Rough figures, taken from calculations and perturbed at random

When an interstitial fluorine atom adjacent to nitrogen replacing oxygen (F_i–N_O) in baddeleyite-type HfO2 is calculated with approximate HSE06 (remark: N_O–F_i(+3) can rearrange into a lower defect; the host may rearrange around N_O–F_i(+3); N_O–F_i(+2) can rearrange into a lower defect; the host may rearrange around N_O–F_i(+2); N_O–F_i can rearrange into a lower defect), the charge-state transition level (3+/2+) referenced to the VBM is 0.75 eV.